ML-HSE gives melt-quenched amorphous Si0.63Y0.37O1.04N0.51 (remark: a learned potential made the glass) an estimated electronic gap counting tail states of 4.5 eV.
ML-GGA-PBEsol predicts that cubic NaNiH3 (Pm-3m, no. 221) has a bulk modulus of 94 GPa.
ML-r²SCAN+rVV10 gives two-layer Th2Ge (remark: this method failed a lab check) an interfacial work of separation of 0.39 J/m^2.
ML-r²SCAN+rVV10 predicts that GaBi (Fmmm) has a Drude plasma frequency of 8.8 eV.
ML-r²SCAN predicts that Cs2NpW3O12 (R-3m) has a conduction-band effective mass of 1.0 m0.
ML-r²SCAN+rVV10 predicts that monoclinic Bi3Mn2SbSeS7 (Cm, no. 8) has a ΔHf of -0.6 eV/atom.
ML-r²SCAN with HSE06's shift predicts that amorphous In81Si14Ga5 oxide (remark: a learned potential made the glass; this method failed a lab check) has an estimated Tauc gap of 2.4 eV.
ML-r²SCAN+rVV10 with HSE06 band edges predicts that the Pnnm In4Se3(010)/Fm-3m SrO(100) heterojunction has a VBM of In4Se3 relative to SrO of 1.7 eV.